Properties predicted by machine learning for known or invented materials (not simulated directly).

With ML-r²SCAN, we obtain for a Sc3Al6I4Br2(111) slab (space group Cm) a work function of 3.95 eV. With ML-r²SCAN+D3, we obtain for amorphous GaGeSiP (atomic ratio Ga:Ge:Si:P = 57:17:11:15) (remark: a learned potential made the glass) an estimated gap without tail states of 1.71 eV. Calculations on Cu3GaF6 (space group Fmmm) with ML-HSE yield an electronic permittivity of 2.73. Calculations on the 3C-SiC (001)/NiZn interface with ML-r²SCAN with HSE06 band edges (remark: this method failed a lab check) yield an electron barrier of 0.64 eV. Calculations on La5Hf3Sc4Sb6Ir6 (space group P-6) with ML-r²SCAN yield a shear modulus of 46.1 GPa. Calculations on the CdTe (001)/Zr2Ni interface with ML-r²SCAN yield an interface energy of 0.03 J/m². With ML-r²SCAN+rVV10, we obtain for the interchange of one Ba atom and one Zn atom in BaZn2GaTe4 (space group I-42m) (charge: 0) an energy to exchange two nearby atoms of 1.84 eV. With ML-GGA-PBEsol, we obtain for Be2(BO3)F (space group Pnma) an electronic permittivity of 2.40.